# Neural-network predictions for possibly hypothetical materials (not calculations)

Q: What does an ML model of a dielectric-dependent hybrid+SOC give for the interface of lead metastannate with silver tantalate grown on PbSn0.5Ti0.5O3(001) (remark: this method failed a lab check)?
A: The valence band step from AgTaO3 to PbSnO3 is -0.04 eV.

Q: What does an ML model of a dielectric-dependent hybrid+SOC give for the interface of BaxSr1−xTiO3 (x = 0.5) with strontium titanate grown on BaTiO3(001) (remark: this method failed a lab check)?
A: The valence band step from SrTiO3 to Ba0.5Sr0.5TiO3 is 0.01 eV.

Task: estimate the ML model of a dielectric-dependent hybrid+SOC result for the interface of β-(AlxGa1−x)2O3 (x = 0.375) with β-Al0.5In0.25Ga1.25O3 grown on β-In0.25Ga1.75O3(−201) (remark: this method failed a lab check).
Answer: valence band step from β-Al0.5In0.25Ga1.25O3 to β-Al0.75Ga1.25O3 -0.18 eV

Task: estimate the ML model of a dielectric-dependent hybrid+SOC result for the interface of lanthanum lutetium oxide with LaxY1−xScO3 (x = 0.5) grown on YLuO3(001) (remark: this method failed a lab check).
Answer: valence band step from La0.5Y0.5ScO3 to LaLuO3 0.31 eV

Q: What does an ML model of a dielectric-dependent hybrid+SOC give for the interface of bismuth indate with lanthanum scandate grown on SrZrO3(001) (remark: this method failed a lab check)?
A: The valence band step from LaScO3 to BiInO3 is 0.78 eV.

Task: estimate the ML model of a dielectric-dependent hybrid+SOC result for the interface of strontium titanate with lead metastannate grown on SrHfO3(001) (remark: this method failed a lab check).
Answer: valence band step from PbSnO3 to SrTiO3 -0.09 eV

Task: estimate the ML model of a dielectric-dependent hybrid+SOC result for the interface of β-Al0.75In0.5Ga0.75O3 with β-Al1.25In0.5Ga0.25O3 grown on β-Al1.25In0.25Ga0.5O3(−201) (remark: this method failed a lab check).
Answer: valence band step from β-Al1.25In0.5Ga0.25O3 to β-Al0.75In0.5Ga0.75O3 0.20 eV

Task: estimate the ML model of a dielectric-dependent hybrid+SOC result for LaGaO3/BaSnO3 on La0.5Bi0.5GaO3(001) (remark: this method failed a lab check).
Answer: valence band step from BaSnO3 to LaGaO3 0.54 eV

Q: What does an ML model of a dielectric-dependent hybrid+SOC give for the interface of LaxY1−xScO3 (x = 0.5) with PbZrxGe1−xO3 (x = 0.5) grown on SrTiO3(001) (remark: this method failed a lab check)?
A: The valence band step from PbZr0.5Ge0.5O3 to La0.5Y0.5ScO3 is -0.77 eV.

Task: estimate the ML model of a dielectric-dependent hybrid+SOC result for Ba0.5Ca0.5TiO3/PbTiO3 on SrTiO3(001) (remark: this method failed a lab check).
Answer: valence band step from PbTiO3 to Ba0.5Ca0.5TiO3 -1.04 eV

Task: estimate the ML model of a dielectric-dependent hybrid+SOC result for the interface of barium zirconate with yttrium indium oxide grown on Sr0.5Pb0.5Zr0.75Sn0.25O3(001) (remark: this method failed a lab check).
Answer: valence band step from YInO3 to BaZrO3 -0.48 eV

Task: estimate the ML model of a dielectric-dependent hybrid+SOC result for the interface of LaxBi1−xGaO3 (x = 0.5) with lead metastannate grown on K0.5Na0.5TaO3(001) (remark: this method failed a lab check).
Answer: valence band step from PbSnO3 to La0.5Bi0.5GaO3 0.09 eV